Neural-network predictions for known or invented materials.

We ran ML-DFT-HSE06 on Cs2Co2MoAs2O11 (space group Pnma, #62) and found that its predicted band gap is 3.7 eV.

When amorphous AlSiYON (19.2 at.% Al, 17.2 at.% Si, 3.6 at.% Y, 43.3 at.% O and 16.8 at.% N) is calculated with an ML model of a learned potential, the density is 3.1 g/cm³.